ML-r2SCAN gives Mn₄NbTi₅ (#123) a volume-normalised absorption cross-section of a small spherical particle in water over 700–1350 nm of 5.5 μm²/μm³.
ML-r2SCAN predicts that Sn₂Zn₂Ag₅ (#2) has a volume-normalised absorption cross-section of a small spherical particle in water over 700–1350 nm of 2.6 μm²/μm³.
ML-r2SCAN predicts that Sn₃GaIr₄Sr₂ (#115) has a volume-normalised absorption cross-section of a small spherical particle in water over 700–1350 nm of 5.6 μm²/μm³.
ML-r2SCAN predicts that SnPt₂Dy₂ (#127) has a volume-normalised absorption cross-section of a small spherical particle in water over 700–1350 nm of 5.4 μm²/μm³.
ML-r2SCAN predicts that Pt2HfGe (Cmcm) has a volume-normalised absorption cross-section of a small spherical particle in water over 700–1350 nm of 4.3 μm²/μm³.
ML-r2SCAN gives In₃ZnSc₅ (#193) a volume-normalised absorption cross-section of a small spherical particle in water over 700–1350 nm of 5.7 μm²/μm³.
ML-r2SCAN gives InPd₆Sr₂As (#12) a volume-normalised absorption cross-section of a small spherical particle in water over 700–1350 nm of 6.4 μm²/μm³.
ML-r2SCAN gives Ga₆Ru₅Sc (#71) a volume-normalised absorption cross-section of a small spherical particle in water over 700–1350 nm of 5.3 μm²/μm³.